{"formula": "Re₃Tc₃N₂ (112̄0) surface", "sg": "P3̄m1", "xc": "ML-r2SCAN", "surface energy per unit area [J/m²]": 3.04}
{"formula": "Na₆PuSe₄S", "sg": "C2/m", "case": "manganese substituting for plutonium (MnPu)", "xc": "ML-HSE06", "remark": "further charges may be stable", "acceptor level (0/-) above Ev [eV]": 0.77}